Surrogate-model predictions

SiC (F-43m), Bi migration by the vacancy mechanism, 3C, on C's site, paired with a vacancy of C, charge +1 / ML-HSE06 hybrid DFT / migration barrier: 7.03 eV
GaAs (F-43m), C migration by the vacancy mechanism, zinc-blende, on As's site, paired with a vacancy of As, charge 0 / ML-predicted r2SCAN meta-GGA / migration barrier: 2.54 eV
cubic Cu2 O1 (Pn-3m, cubic), diffusion of interstitial N, cuprite, charge state +3 / surrogate r2SCAN meta-GGA / migration barrier: 0.97 eV
Si, diffusion of interstitial Pd, charge state +1 / ML-HSE06 hybrid DFT / migration barrier: 0.27 eV